| compound | symmetry | system | theory | remark | result |
|---|---|---|---|---|---|
| MnCd2InCu2Hg2S8 | Cc | - | ML-r²SCAN | - | isotropic average of the lattice thermal conductivity tensor at 300 K without isotopic disorder (phonon Boltzmann equation, r2SCAN meta-GGA) 1.19 W/(m K) |
| Ag6ZrF12 | R-3 | - | ML-HSE | - | predicted band gap 0.00 eV |
| (170)-oriented Ti3GeN surface | Cmcm | - | ML-r²SCAN | - | E_vac − EF 3.80 eV |
| Al0.375Ga0.625As/In0.5Al0.5P on In0.3125Al0.6875P(001) | - | - | ML-HSE06 + spin-orbit coupling | this method failed a lab check | VBO (first layer relative to the second layer) 0.58 eV |
| TiH2Te | R-3m | - | ML-r2SCAN+rVV10 | - | bulk modulus B 51.8 GPa |
| Ni (nickel) | I4/mmm | isolated Au impurity | ML-r²SCAN | - | heat of solution with respect to the pure elemental solute 0.93 eV |
| CdGaPS | R3 | temperature: 300 | ML-r2SCAN+rVV10 | - | isotropic average of the lattice thermal conductivity tensor at 300 K without isotopic disorder (phonon Boltzmann equation, r2SCAN meta-GGA) 14.1 W/(m K) |
| (210)-oriented ordered MnTe0.8S0.2 surface | I-4 | - | ML-r2SCAN+rVV10 | - | γ_surf 0.54 J/m² |